A fitted model's guesses (not calculations):

Pm-3m ErMg(110) on P4/nmm CaHBr(001) by ML-r2SCAN+rVV10 (remark: this method failed a lab check) → interfacial work of separation 0.29 J/m^2